2L-VGa4O4F(H2O)2; ML-r2SCAN+rVV10 (remark: this method failed a lab check); work of separation: 0.574 J/m²
tetragonal RuO2(101)/orthorhombic TaVO5(100); ML-r2SCAN+rVV10 with HSE06 band edges (remark: this method failed a lab check); electron barrier: 0.35 eV
Ni2FeNbO6 [R3, rhombohedral]; ML-r2SCAN+U; shear modulus: 80 GPa
Ba2SnTe3 [P-3m1, trigonal]; ML-r2SCAN and r2SCAN+rVV10; electronic permittivity: 8.4
GaTe monolayer/Re(10-10); ML-r2SCAN+rVV10 with HSE06 band edges (remark: this method failed a lab check); electron barrier: 0.86 eV
amorphous Ba73Fe27 oxide; ML-r2SCAN+rVV10 (remark: a learned potential made the glass); Young's modulus: 41.5 GPa
ordered Sr0.5Ba1.5Ge0.5Si0.5 [R-3m, rhombohedral], (0001) slab; an ML model of the study of adsorption in HSE06 (starting from r2SCAN's structures); adsorption energy of S by HSE06: -2.31 eV
Sc3NbInGa3Ru8 [P21/m], (001) surface; ML-DFT-r2SCAN; work function: 4.27 eV
glassy Sn7Se76S17; ML-DFT-r2SCAN (remark: a learned potential made the glass); static dielectric constant: 8.1
Sc2O3(110) (bixbyite structure)/Al(001) interface; ML-r2SCAN+rVV10 with HSE06 band edges; electron barrier: 1.49 eV
KCr5Se8 [P212121, orthorhombic]; ML-DFT-r2SCAN; mean electron mass: 1.80 m_e
Gd3Si5 on top of CdZnTe2(001); ML-DFT-r2SCAN; interface energy: -0.07 J/m²